Values estimated by a neural network for real and hypothetical materials (not calculations).

We ran ML-r2SCAN on Y2Co2Si (C2/c, no. 15) and found that its formation energy is -0.39 eV per atom. We ran ML-r2SCAN on CaV4Rh5 (P4/mmm, no. 123) and found that its formation energy is -0.40 eV per atom. We ran ML-r2SCAN+rVV10 on In5Cl9 (R-3c, no. 167) and found that its formation energy is -1.25 eV per atom. When CaLa2AuSe4 (P2/m, no. 10) is calculated with ML-r2SCAN+rVV10, the formation energy is -1.87 eV per atom. When HBr8Cl8O30F (P-4m2, no. 115) is calculated with ML-r2SCAN+U, the formation energy is -0.09 eV per atom. When Ag7O3 (Pc, no. 7) is calculated with ML-r2SCAN, the formation energy is -0.19 eV per atom. When Be4PoTe3 (I-42m, no. 121) is calculated with ML-r2SCAN+rVV10, the formation energy is -0.36 eV per atom. We ran ML-r2SCAN+U on CsRbCr2Se4O16 (P4/nmm, no. 129) and found that its formation energy is -1.33 eV per atom. When Bi2Mo3O12 (Pbca, no. 61) is calculated with ML-r2SCAN, the formation energy is -1.90 eV per atom. We ran ML-r2SCAN on Pt2PdGa (Fmmm, no. 69) and found that its formation energy is -0.47 eV per atom. We ran ML-r2SCAN+rVV10 on KHgSb (P-3m1) and found that its formation energy is -0.40 eV per atom. We ran ML-r2SCAN on Ag4Ga (P21/m, no. 11) and found that its formation energy is 0.02 eV per atom.